# Predictions of a model fitted to DFT for known or invented materials

ML-r2SCAN gives a Ti2Pd contact to InP (100) an interface energy of -0.42 J/m2.
ML-r²SCAN+rVV10 predicts that triclinic C16H28CuN2O10S4 [P-1, triclinic] has a modulus of elasticity in shear of 7.1 GPa.
ML-r2SCAN predicts that the (110) surface of LiGaGeSiP4 [Pc] has an ionization potential of 5.28 eV.
ML-r²SCAN+rVV10 predicts that orthorhombic Ra2HgAsP [Pmmn, orthorhombic] has a valence-band hole effective mass of 0.39 m0.
ML-r2SCAN predicts that a-Al-Cu-Ni-Mo (28 at.% Cu, 28 at.% Ni and 9 at.% Mo, balance Al) (remark: a learned potential made the glass) has a formation energy per atom (E_form) of -0.19 eV atom⁻¹.
ML-r²SCAN with HSE06 band edges predicts that a Cl-on-O substitution in double perovskite Ba2TmNbO6 (remark: further charges may be stable; 4f levels left out) has a (+1/0) level relative to the valence band maximum of 4.03 eV.
ML-rev-vdW-DF2 gives triclinic TlIn5Ga4Te4Se9 [P-1, triclinic] a predicted band gap of 0.92 eV.
ML-HSE06 predicts that Se on Cl's site in Pb2(OH)2BrCl [Cm] (remark: further charges may be stable) has a (+1/0) level relative to the valence band maximum of 1.07 eV.
ML-r2SCAN predicts that monoclinic Y6Al4Zn3Cu3Rh [Pm, monoclinic] has a predicted band gap of 0.00 eV.
ML-r²SCAN with hybrid band edges predicts that the 4H-SiC–a-Al0.5Ta0.5O1.22N0.52 interface (remark: a learned potential made the glass; this method failed a lab check) has a conduction band offset of the insulator with respect to the semiconductor of -0.05 eV.
ML-r²SCAN+rVV10 predicts that Tl4SnTe4 [P-43m] has a bulk modulus B of 20.7 GPa.
ML-r²SCAN with HSE06 band edges predicts that an Ag-on-Zn antisite defect in orthorhombic Ag2ZnGeS4 [Pmn21, orthorhombic] (at the chemical potential limit most favorable to the defect) (remark: further charges may be stable) has a defect formation energy at mid-gap of -0.01 eV.